# Learned estimates of DFT results for real and hypothetical materials (not calculations)

According to ML-r²SCAN, Cr4Sc7Th21 [P4/mmm] has a bulk modulus B0 of 53 GPa.